ML-DFT (r2SCAN) gives YFeSb (yttrium iron antimonide) (space group Pmmm) a plasma frequency of 1.7 eV.
ML-DFT (r2SCAN) gives the Sc-Ga-Al compound Sc₂GaAl (space group Pmma) a plasma frequency of 3.2 eV.
ML-DFT (r2SCAN) predicts that Ba2Rh3IrAl4 (space group P-4m2) has a plasma frequency of 3.4 eV.
ML-r2SCAN+rVV10 predicts that Ba₅Cr₃Bi₂N₅ (barium chromium bismuth nitride) (space group Pmm2) has a plasma frequency of 2.0 eV.
ML-DFT (r2SCAN) predicts that HfZrGa2Fe2Ru2 (space group P-6m2) has a plasma frequency of 2.4 eV.
ML-DFT (r2SCAN) gives SrRh₃Ge₂ (strontium rhodium germanide) (space group Imma) a plasma frequency of 3.9 eV.
ML-DFT (r2SCAN) predicts that the Mg-Zn-Cu-Pd compound Mg₃Zn₄CuPd₁₉ (space group I4mm) has a plasma frequency of 4.2 eV.
ML-DFT (r2SCAN) gives the Y-Mg-Pd compound YMg₇Pd₅ (space group Pm-3) a plasma frequency of 4.0 eV.
ML-r2SCAN+rVV10 predicts that Sr₃Ca₂Sb₃ (strontium calcium antimonide) (space group P6₃/mcm) has a plasma frequency of 0.6 eV.
ML-r2SCAN+rVV10 gives Sc3Nb14Cu7BiTe30 (space group P21/m) a plasma frequency of 1.3 eV.
ML-DFT (r2SCAN) predicts that YCaAg2 (space group Amm2) has a plasma frequency of 4.0 eV.
ML-DFT (r2SCAN) predicts that Sr₃Ga₆P₃SeN₂ (space group Cmcm) has a plasma frequency of 2.5 eV.
ML-DFT (r2SCAN) gives CaMnZn2Cu4 (space group P-1) a plasma frequency of 4.2 eV.
ML-DFT (r2SCAN) gives FePdZn (space group Cmcm) a plasma frequency of 5.8 eV.
ML-r2SCAN+rVV10 predicts that Ca₂Gd₃Sc₄Ga₃Sb₃ (space group P2₁/m) has a plasma frequency of 1.4 eV.
ML-DFT (r2SCAN) gives the Ca-Pd-Tl compound CaPd₂Tl (space group F-43m) a plasma frequency of 6.3 eV.
ML-DFT (r2SCAN) predicts that Ca₂ReC₂ (calcium rhenium carbide) (space group Pnma) has a plasma energy in r2SCAN of 2.1 eV.
ML-DFT (r2SCAN) predicts that Tc2FeRh (space group I-4m2) has a plasma frequency of 5.0 eV.
ML-DFT (r2SCAN) predicts that CaRe₄Ge₂ (calcium rhenium germanide) (space group P4₂/mnm) has a plasma frequency of 3.3 eV.
ML-DFT (r2SCAN) gives Ca9Cd9Ga8Si16 (space group P4/mmm) a plasma frequency of 3.3 eV.
ML-r2SCAN+rVV10 gives La₁₀Bi₂Sb₂PSeN₂ (space group C2) a plasma frequency of 1.8 eV.
ML-DFT (r2SCAN) gives ZrNb₃Ru₈N₄ (zirconium niobium ruthenium nitride) (space group Fm-3m) a plasma frequency of 3.1 eV.
ML-DFT (r2SCAN) predicts that the Cu-Zn compound Cu₅Zn₄ (space group C2) has a plasma frequency of 8.3 eV.
ML-DFT (r2SCAN) predicts that the Sc-Ni-Ir-In compound Sc₃NiIr₂In₃ (space group P-62m) has a plasma frequency of 3.7 eV.